These calculated values have been blurred a little, so none is exact

Compound  Symmetry  System  Functional  Remark  Result
monoclinic HfO2  -  Sc substituting for Hf with Nb at a site normally held by Hf as its nearest neighbour  approximate HSE06  -  binding energy evaluated at mid-gap -0.03 eV
InGaZnO4  P2/m  Hf at a site normally held by In and substitutional Li on the Zn site on neighbouring sites, an ordered alloy  approximate HSE06  -  binding energy (positive if they attract) (Hf_In(+1) + Li_Zn(0) → Hf_In–Li_Zn(+1)) -0.18 eV
β-Ga2O3  -  V_Ga-H_i pair  approximate HSE06  the host may rearrange around v_Ga–H_i(+1); v_Ga–H_i can rearrange into a lower defect; v_Ga can rearrange into a lower defect  binding energy (attraction positive) for v_Ga(0) + H_i(+1) → v_Ga–H_i(+1) 2.43 eV
4H-SiC  -  B at a C site beside As at a Si site  approximate HSE06  -  energy gain upon As_Si(+1) + B_C(-1) → As_Si–B_C(0) 1.36 eV
silicon  -  Ga_Si-Ni_i pair  approximate HSE06  -  complex binding energy with E_F at the valence band's top 0.74 eV
wurtzite GaN  -  1NN complex of interstitial H with Si occupying one Ga site  approximate HSE06  -  complex binding energy with E_F at the conduction band's bottom 0.32 eV
Hf0.5Zr0.5O2 in hafnia's polar orthorhombic form, with Hf and Zr in alternate (001) planes  -  Y-on-Zr substitution immediately neighbouring La occupying one Zr site  approximate HSE06  the host may rearrange around La_Zr–Y_Zr(+2); the host may rearrange around La_Zr(+2)  pair binding energy at total charge +2 1.05 eV
wurtzite AlN  P63mc  Zn in place of one Al atom beside Y at an Al site  approximate HSE06  -  complex binding energy with E_F at mid-gap 0.15 eV
zircon-type HfSiO4  -  vacancy on the Hf site paired with an extra, interstitial H atom  approximate HSE06  v_Hf–H_i(-5) may not be converged; v_Hf(-4) may not be converged  charge-conserving binding energy for v_Hf(-4) + H_i(-1) → v_Hf–H_i(-5) -0.91 eV
α-quartz SiO2  -  Hf in place of one Si atom beside Ge in place of one Si atom  approximate HSE06  -  binding energy evaluated at mid-gap 0.23 eV
zinc-blende GaAs  -  nearest-neighbour pair of Sn on the Ga sublattice and a single B atom replacing Ga  approximate HSE06  -  binding energy (positive if they attract) (B_Ga(0) + Sn_Ga(+1) → B_Ga–Sn_Ga(+1)) -0.1 eV
theta-Al2O3  -  Si on Al's site next to Si on Al's site  approximate HSE06  -  complex binding energy, Si_Al(+1) + Si_Al(+1) → Si_Al–Si_Al(+2) -0.55 eV
β-Si3N4  -  Hf on Si's site next to interstitial O  approximate HSE06  some electrons of Hf_Si(-2) may be the host's own; the host may rearrange around O_i(-2)  binding energy evaluated at the conduction band's bottom -0.46 eV
wurtzite ZnO  P63mc  nearest-neighbor pair of Sn at a Zn site and substitutional N on the O sublattice  approximate HSE06  -  neutral binding energy 3.16 eV
diamond-cubic Ge  Fd-3m  B_Ge-P_Ge pair  approximate HSE06  -  energy released by the reaction B_Ge(-1) + P_Ge(+1) → B_Ge–P_Ge(0) -0.32 eV